Task: estimate the ML-r2SCAN+rVV10 result for the (111) facet of monoclinic Sc₂Sn₂O₇ (C2/m, #12).
Answer: ionization energy 6.86 eV

Task: estimate the ML-r2SCAN result for the (101̄2) facet of trigonal KNa₃Li₄(O₂)₄ (P3̄m1, #164).
Answer: ionization energy 2.81 eV

Q: What does ML-HSE06 + spin-orbit coupling give for the In₀.₂₅Ga₀.₇₅As₀.₅P₀.₅/Al₀.₈₁₂₅Ga₀.₁₈₇₅As₀.₃₇₅Sb₀.₆₂₅ heterojunction grown on In₀.₂₅Ga₀.₇₅As(001) (remark: this method failed a lab check)?
A: The conduction band lineup (Al₀.₈₁₂₅Ga₀.₁₈₇₅As₀.₃₇₅Sb₀.₆₂₅ measured from In₀.₂₅Ga₀.₇₅As₀.₅P₀.₅) is 0.32 eV.

Task: estimate the ML model of a dielectric-dependent hybrid + spin-orbit coupling result for the β-(InₓGa₁₋ₓ)₂O₃ (x = 0.25)/β-Al₁.₅In₀.₂₅Ga₀.₂₅O₃ heterojunction grown on β-AlGaO₃(001) (remark: this method failed a lab check).
Answer: valence band lineup (β-In₀.₅Ga₁.₅O₃ measured from β-Al₁.₅In₀.₂₅Ga₀.₂₅O₃) 0.48 eV

Q: What does ML-r2SCAN, quasi-harmonic to first order give for hexagonal NiSr (P6₃/mmc, #194)?
A: The r2SCAN-calculated average linear thermal expansivity at T = 300 K is 15.7 ppm/K.

Q: What does ML-r2SCAN give for Se₀.₅₇Ge₀.₃₄Sb₀.₀₉ glass (remark: a learned potential made the glass)?
A: The dielectric constant κ (static) is 16.9.

Q: What does ML-r2SCAN+rVV10 give for Bi₂In₄S₉(100) covered by WSi₂(001) (remark: this method failed a lab check)?
A: The work per unit area to separate the interface into two free surfaces is 0.96 J/m^2.

Q: What does ML-r2SCAN on a learned potential's paths give for O migration by the vacancy mechanism in SrGa2O4 (Fd-3m) (charge: -2, path: the easiest)?
A: The migration barrier is 0.39 eV.

Q: What does ML-r2SCAN give for the (100) facet of tetragonal C₅N₄ (I4̄, #82)?
A: The ionization energy is 7.83 eV.

Task: estimate the ML-r2SCAN+rVV10 result for the (101̄) facet of triclinic TiGeBi₂Pb₄Se₄ (P1, #1).
Answer: E_surf 0.36 J/m^2

Task: estimate the ML-r2SCAN result for orthorhombic La₄AlGa₃ (Pmm2, #25).
Answer: room-temperature resistivity 131 μΩ cm

Task: estimate the ML model of the study of adsorption in HSE06+D4 (starting from r2SCAN's structures) result for the (0001) facet of trigonal Ti₇NiAs₇OsAu₃₅ (P3m1, #156).
Answer: E_ads(H) from HSE06+D4 -0.05 eV